Machine-learning estimates, not calculations

| compound | space group | system | theory | remark | result |
|---|---|---|---|---|---|
| C (carbon) | Fd-3m | arsenic hopping between interstitial positions, diamond-cubic, q = 0 | surrogate r2SCAN meta-GGA | - | migration barrier 3.07 eV |
| Si (silicon) | - | complex formed by an arsenic substitutional and a lithium interstitial | estimated HSE06 hybrid DFT | - | binding energy (positive if they attract) (As_Si(+1) + Li_i(+1) + 2 e⁻ → As_Si–Li_i(0)) 0.04 eV |
| sphalerite (zinc sulfide) | - | complex formed by an indium dopant on a zinc site and a magnesium dopant on a zinc site | ML-HSE06 hybrid DFT | - | binding energy (positive if they attract) (In_Zn(+1) + Mg_Zn(0) → In_Zn–Mg_Zn(+1)) 0.06 eV |
| Al2O3 (alumina) | C2/m | diffusion of aluminum-site carbon via aluminum vacancies, θ-phase, q = -2 | ML-estimated r2SCAN meta-GGA | - | migration barrier 3.44 eV |
| anatase (titanium dioxide) | - | complex formed by a silver dopant on a titanium site and a copper dopant on a titanium site | surrogate HSE06 hybrid DFT | shallow levels aren't counted | transition level above valence band (-1/-2) 1.28 eV |
| cubic ceria | - | complex formed by a calcium dopant on a cerium site and a selenium dopant on an oxygen site | ML-estimated HSE06 hybrid DFT | - | binding energy (positive if they attract) (Ca_Ce(-2) + Se_O(0) → Ca_Ce–Se_O(-2)) 0.51 eV |
| h-boron nitride | - | complex formed by a potassium dopant on a boron site and a scandium dopant on a boron site | ML-HSE06 hybrid DFT | shallow levels aren't counted | transition level above valence band (-1/-2) 3.11 eV |
| MgO (magnesium oxide) | - | complex formed by a niobium dopant on a magnesium site and a chlorine interstitial | ML-predicted HSE06 hybrid DFT | - | binding energy (positive if they attract) (Fermi level at the valence band's top) -1.24 eV |
| Ge (germanium) | - | gold hopping between interstitial positions, q = -1 | estimated r2SCAN meta-GGA | - | migration barrier 0.46 eV |
| cubic indium oxide | - | complex formed by a zirconium dopant on an indium site and a chlorine interstitial | ML-estimated HSE06 hybrid DFT | - | binding energy (positive if they attract) (Zr_In(+1) + Cl_i(+1) → Zr_In–Cl_i(+2)) -0.17 eV |
| GaAs (gallium arsenide) | - | complex formed by an aluminum dopant on a gallium site and an arsenic vacancy defect | estimated HSE06 hybrid DFT | - | binding energy (positive if they attract) (between neutral defects) 0.25 eV |
| ZnTe | F-43m | Co migration by the interstitial mechanism, zinc-blende, charge +1 | ML-r2SCAN meta-GGA | - | migration barrier 0.45 eV |
| GaN (gallium nitride) | - | complex formed by a rhenium dopant on a gallium site and a carbon interstitial | ML-HSE06 hybrid DFT | - | binding energy (positive if they attract) (Fermi level at the conduction band's bottom) 1.6 eV |
| monoclinic zirconia | - | complex formed by an iron interstitial and a sodium interstitial | estimated HSE06 hybrid DFT | - | binding energy (positive if they attract) (Fermi level at the host's own trapped hole's level) -0.38 eV |
| monoclinic hafnium oxide | - | complex formed by a lutetium dopant on a hafnium site and a nitrogen interstitial | estimated HSE06 hybrid DFT | - | binding energy (positive if they attract) (Lu_Hf(-1) + N_i(-3) → Lu_Hf–N_i(-4)) -0.39 eV |
| InP (indium phosphide) | - | complex formed by a beryllium dopant on an indium site and a strontium dopant on an indium site | surrogate HSE06 hybrid DFT | - | binding energy (positive if they attract) (Be_In(-1) + Sr_In(-1) → Be_In–Sr_In(-2)) -0.03 eV |
| AlN (aluminum nitride) | - | complex formed by a titanium dopant on an aluminum site and a manganese interstitial | surrogate HSE06 hybrid DFT | - | binding energy (positive if they attract) (Fermi level at the valence band's top) -1.68 eV |
| SiC (silicon carbide) | P63mc | diffusion of carbon-site lutetium via carbon vacancies, 4H, q = +1 | ML-estimated r2SCAN meta-GGA | - | migration barrier 5.96 eV |
| beta-silicon nitride | - | complex formed by a phosphorus dopant on a silicon site and a sodium interstitial | ML-estimated HSE06 hybrid DFT | - | binding energy (positive if they attract) (P_Si(-3) + Na_i(-1) → P_Si–Na_i(-4)) 1.11 eV |
| zinc blende SiGe | - | complex formed by an iodine dopant on a germanium site and a manganese interstitial, an ordered alloy | surrogate HSE06 hybrid DFT | shallow levels aren't counted | transition level above valence band (+3/+2) 0.07 eV |
| HfZrO4 | Pc | Ag on Zr's site next to interstitial N, an ordered alloy | surrogate HSE06 hybrid DFT | - | binding energy (positive if they attract) (Fermi level at mid-gap) 0.77 eV |
| 2H-tungsten diselenide | - | complex formed by a barium dopant on a tungsten site and a nitrogen interstitial | ML-predicted HSE06 hybrid DFT | shallow levels aren't counted | transition level above valence band (-1/-2) 1.4 eV |
| YF3 (yttrium fluoride) | Pnma | nitrogen hopping between interstitial positions, orthorhombic, q = +1 | ML-HSE06 hybrid DFT | - | migration barrier 1.15 eV |
| CdTe (cadmium telluride) | - | titanium hopping between interstitial positions, q = 0 | surrogate r2SCAN meta-GGA | - | migration barrier 0.89 eV |
| Ni (nickel) | - | diffusion of nickel-site platinum via nickel vacancies | ML-r2SCAN meta-GGA | - | migration barrier 1.45 eV |
| SnO | P4/nmm | Hf migration by the interstitial mechanism, tetragonal, charge +4 | surrogate HSE06 hybrid DFT | - | migration barrier 1.32 eV |
| GaSb | F-43m | Zr migration by the interstitial mechanism, zinc-blende, charge +2 | surrogate r2SCAN meta-GGA | - | migration barrier 1.52 eV |
| Y3Al5O12 (YAG) | Ia-3d | diffusion of oxygen-site chlorine via oxygen vacancies, garnet, q = +1 | surrogate r2SCAN meta-GGA | - | migration barrier 3.61 eV |
| rutile germanium dioxide | P42/mnm | complex formed by a sodium dopant on a germanium site and an oxygen vacancy defect | surrogate HSE06 hybrid DFT | shallow levels aren't counted | transition level above valence band (+2/+1) 0.24 eV |
| monoclinic gallium oxide | - | complex formed by a magnesium dopant on a gallium site and a molybdenum dopant on a gallium site | estimated HSE06 hybrid DFT | shallow levels aren't counted | transition level above valence band (0/-1) 3.6 eV |
| ZrSiO4 | I41/amd | Li on Zr's site next to Ti on Zr's site | estimated HSE06 hybrid DFT | shallow levels aren't counted | transition level above valence band (+2/+1) 0 eV |
| α-quartz silica | - | complex formed by an aluminum dopant on a silicon site and a chromium interstitial | ML-estimated HSE06 hybrid DFT | - | binding energy (positive if they attract) (Al_Si(-1) + Cr_i(0) → Al_Si–Cr_i(-1)) 0.33 eV |